## GaIrSe3 [C2/m]
ML-DFT-r2SCAN results
bulk modulus: 50 GPa